Neural-network predictions for known or invented materials:

ML-r2SCAN+U gives rhombohedral Cs2 I18 Nb6 V1 [R-3, rhombohedral] a transverse sound speed of 1.56 km/s.
ML-r2SCAN+U predicts that triclinic Gd2 O3 Ti3 Zn6 [P-1, triclinic] has a transverse sound speed of 2.88 km/s.
ML-r2SCAN meta-GGA gives tetragonal Re3 Ta2 [I4/mmm, tetragonal] a transverse sound speed of 2.72 km/s.
ML-r2SCAN meta-GGA gives orthorhombic As2 Ba2 Sr7 Ta2 [Fmm2, orthorhombic] a transverse sound speed of 1.56 km/s.
ML-r2SCAN meta-GGA predicts that trigonal Ho1 In2 Ir3 Y14 [P-3m1, trigonal] has a transverse sound speed of 1.99 km/s.
ML-r2SCAN meta-GGA predicts that triclinic Hg3 S9 Te6 Y2 [P-1, triclinic] has a transverse sound speed of 1.55 km/s.
ML-r2SCAN meta-GGA gives tetragonal Mn1 Nb5 Sb2 [P-4m2, tetragonal] a transverse sound speed of 3.10 km/s.
ML-r2SCAN meta-GGA predicts that Al2Pt3CuGe4 [P-3] has a transverse sound speed of 1.87 km/s.
ML-r2SCAN meta-GGA predicts that monoclinic Pd1 Pt1 Sr4 [C2/c, monoclinic] has a transverse sound speed of 1.53 km/s.
ML-r2SCAN+rVV10 predicts that orthorhombic H9 I1 N8 O2 [Cmc2_1, orthorhombic] has a transverse sound speed of 1.78 km/s.
ML-r2SCAN meta-GGA gives tetragonal Al3 Co2 Pt1 [P4/mmm, tetragonal] a transverse sound speed of 3.40 km/s.
ML-r2SCAN+rVV10 predicts that orthorhombic Ba4 Cu1 Fe1 S3 Se3 [Pnma, orthorhombic] has a transverse sound speed of 2.26 km/s.
ML-r2SCAN meta-GGA predicts that monoclinic Al3 Mn7 [C2/m, monoclinic] has a transverse sound speed of 3.24 km/s.
ML-r2SCAN meta-GGA predicts that monoclinic Ca8 Ga2 In1 [C2/m, monoclinic] has a transverse sound speed of 2.62 km/s.
ML-r2SCAN+rVV10 gives rhombohedral I12 N1 Ru3 [R3, rhombohedral] a transverse sound speed of 1.185 km/s.
ML-r2SCAN meta-GGA gives orthorhombic La2 Si3 Zn1 [Fmmm, orthorhombic] a transverse sound speed of 3.37 km/s.